A fitted model's guesses

Q: What does ML-DFT (r2SCAN) give for Cu3Mg2Ba (P6_3/mmc, hexagonal)?
A: The volume per atom is 21.7 Å³ per atom.

Task: estimate the ML-r²SCAN+rVV10 result for O6H6As4S2 (P21/c).
Answer: universal elastic anisotropy index 1.73

Q: What does ML-DFT (r2SCAN) give for PtMgFeCo (I-4m2, tetragonal)?
A: The total magnetic moment per atom is 1.259 μB/atom.

Q: What does ML-r²SCAN+U and HSE06 give for Cd5O9 (P1, triclinic)?
A: The highest longitudinal piezoelectric charge constant d is 15.3 pC/N.